## intermetallic TbPtAl (space group Pnma, orthorhombic)
ML-r2SCAN results
interband ε2 (5 eV): 7.6

## RbNa3Zr2As4Se12 (space group P-3)
ML-r2SCAN+rVV10 results
electron density of states mass: 4 m_e

## Zr<sub>2</sub>FeAuF<sub>11</sub> (zirconium iron gold fluoride) (space group P2, monoclinic)
ML-r2SCAN+U results
magnon bandwidth: 0.6 meV

## Pt<sub>2</sub>IrO<sub>6</sub> (platinum iridium oxide) (space group P321, trigonal)
ML-r2SCAN+U results
lead of parallel spins over the best other order: -1 meV per magnetic atom